Neural-network predictions for real and hypothetical materials:

## Pd2Fe2Mg (I4/mmm, tetragonal)
ML-DFT-r2SCAN results
energy of the lowest non-ferromagnetic order relative to the ferromagnetic state: 14 meV per magnetic atom

## Mn3W2Ge (P6_3/mmc, hexagonal)
ML-DFT-r2SCAN results
energy of the lowest non-ferromagnetic order relative to the ferromagnetic state: -49 meV per magnetic atom

## GdRe5Al4 (Pmmm)
ML-DFT-r2SCAN results
energy of the lowest non-ferromagnetic order relative to the ferromagnetic state: -5 meV per magnetic atom

## Cu3Co2 (I4/mmm, tetragonal)
ML-DFT-r2SCAN results
energy of the lowest non-ferromagnetic order relative to the ferromagnetic state: 4 meV per magnetic atom

## NiFeTeSe3O10 (P1, triclinic)
ML-r2SCAN+U+rVV10 results
energy of the lowest non-ferromagnetic order relative to the ferromagnetic state: -3 meV per magnetic atom

## Co2Li11O8 (Pmm2, orthorhombic)
ML-r2SCAN+U results
energy of the lowest non-ferromagnetic order relative to the ferromagnetic state: -4 meV per magnetic atom

## Cu2Sc4Ba4Rb2O13 (P-1, triclinic)
ML-DFT-r2SCAN results
energy of the lowest non-ferromagnetic order relative to the ferromagnetic state: -19 meV per magnetic atom

## NiSr2TeO6 (P2_1/c, monoclinic)
ML-r2SCAN+U results
energy of the lowest non-ferromagnetic order relative to the ferromagnetic state: -11 meV per magnetic atom

## Co10Zn2VAl4La6 (C2, monoclinic)
ML-optB86b-vdW results
energy of the lowest non-ferromagnetic order relative to the ferromagnetic state: -2 meV per magnetic atom

## Ti4Ag3TeMo2O2 (P-3m1, trigonal)
ML-DFT-r2SCAN results
energy of the lowest non-ferromagnetic order relative to the ferromagnetic state: 0 meV per magnetic atom

## Ni2NdLa (R3m, rhombohedral)
ML-DFT-r2SCAN results
remark: 4f moments left out
energy of the lowest non-ferromagnetic order relative to the ferromagnetic state: 2 meV per magnetic atom

## RbMn3AlO8 (Cm)
ML-r2SCAN+U results
energy of the lowest non-ferromagnetic order relative to the ferromagnetic state: -9 meV per magnetic atom